Estimated by a model fitted to DFT

Within ML-estimated HSE06, Al on Hf's site next to As on Hf's site in monoclinic HfO2 (space group P21/c) is found to have a binding energy of the +2 complex of 0.39 eV.
Sc occupying one C site and Ge on the C sublattice side by side in C (space group Fd-3m) was studied in surrogate HSE06, where its binding energy (positive if they attract) (Ge_C(0) + Sc_C(0) → Ge_C–Sc_C(0)) equals -0.13 eV.
The Mg-on-Si substitution and B substituting for Si on neighbouring sites in 4H-SiC was studied in ML-HSE06 (remark: shallow levels aren't counted), where its energy of the 0/-1 transition above the valence band top equals 0.7 eV.
In substituting for Zn and an extra Ni atom between lattice sites side by side in wurtzite ZnO (space group P63mc) was studied in ML-estimated HSE06, where its fixed-charge binding energy (q = +3) equals -1.22 eV.
C on O's site next to Si on Sn's site in rutile SnO2 (space group P42/mnm) was studied in surrogate HSE06, where its binding energy for C_O(+2) + Si_Sn(0) → C_O–Si_Sn(+2) equals 1.58 eV.
The Li_Mg-Sb_Mg pair in rock-salt MgO was studied in ML-estimated HSE06, where its charge-neutral pair binding energy equals 5.7 eV.
The 1NN complex of a single As atom replacing Si with the N_O substitutional defect in sinoite (Si2N2O) was studied in surrogate HSE06 (remark: shallow levels aren't counted), where its thermodynamic 0/-2 level above the valence band equals 4.93 eV.
Within surrogate HSE06, a single Y atom replacing W adjacent to a single Y atom replacing W in bulk 2H-WS2 is found to have a binding energy (Fermi level at the conduction band's bottom) of -1.42 eV.
Carbon migration by the interstitial mechanism in CdTe (space group F-43m) (zinc-blende, charge 0) was studied in estimated r2SCAN, where its migration barrier equals 0.72 eV.
The nearest-neighbour pair of one H atom in place of a host Si atom and a single Al atom replacing Si in silicon was studied in ML-HSE06 (remark: shallow levels aren't counted), where its ε(0/-1) above the valence band maximum equals 0.04 eV.
Tellurium in place of one oxygen atom beside an Ag_Be substitution in wurtzite BeO was studied in estimated HSE06 (remark: shallow levels aren't counted), where its ε(0/-1) above the valence band maximum equals 3.59 eV.
Within ML-estimated HSE06, Br substituting for O paired with Cl replacing an O atom in beta-Ga2O3 (space group C2/m) is found to have a binding energy (positive if they attract) (Fermi level at mid-gap) of -0.29 eV.
Gallium-site zirconium complexed with an interstitial vanadium atom in ZB GaAs was studied in surrogate HSE06, where its binding energy (positive if they attract) (Zr_Ga(+1) + vanadium_i(+2) → Zr_Ga–vanadium_i(+3)) equals -0.42 eV.
Within ML-predicted r2SCAN, interstitial Pd in the 0 charge state in WSe2 (bulk 2H) is found to have a long-range migration barrier of 0.99 eV.
Vacancy-assisted Zr on Ga sites (with V_Ga) with charge +4 in GaSb (space group F-43m) (zinc-blende) was studied in ML-HSE06, where its migration energy equals 1.95 eV.
Within surrogate HSE06, B on Zr's site next to Na on Hf's site in Hf0.5Zr0.5O2 in hafnia's polar orthorhombic form, with Hf and Zr in alternate (001) planes is found to have an association energy for B_Zr(0) + Na_Hf(0) → B_Zr–Na_Hf(0) of 1.66 eV.
B substituting for Si in the first coordination shell of the P_Hf substitutional defect in HfSiO4 (space group I41/amd) was studied in estimated HSE06 (remark: shallow levels aren't counted), where its transition level above valence band (-2/-4) equals 6.23 eV.
Within estimated HSE06, Ti substituting for Y adjacent to the Sn_Y substitutional defect in cubic Y2O3 (remark: shallow levels aren't counted) is found to have an energy of the 0/-1 transition above the valence band top of 4.05 eV.
Within estimated HSE06, Nb on Si's site next to interstitial H in low quartz (SiO2) is found to have a neutral binding energy of 2.48 eV.
Within estimated HSE06, the Be_Al-Na_Al complex in θ-Al2O3 (remark: shallow levels aren't counted) is found to have a +1/0 thermodynamic level (from VBM) of 0.51 eV.
Within surrogate HSE06, substitutional Mg on the Ge site paired with the Hf-on-Ge substitution at nearest-neighbour distance in quartz-type GeO2 is found to have a binding energy of the complex formed via Hf_Ge(0) + Mg_Ge(0) → Hf_Ge–Mg_Ge(0) of 0.96 eV.
Within ML-estimated HSE06, Nb on In's site next to Zn on In's site in zinc-blende InP (remark: shallow levels aren't counted) is found to have a thermodynamic 0/-1 level above the valence band of 1.31 eV.
Within estimated HSE06, the As_Sc-V_O pair in bixbyite Sc2O3 (remark: shallow levels aren't counted) is found to have a transition level above valence band (-1/-2) of 4.4 eV.
Within ML-predicted HSE06, a C_i interstitial next to a Ni_i interstitial in 2H-MoS2 is found to have a binding energy with pair and constituents neutral of 0.85 eV.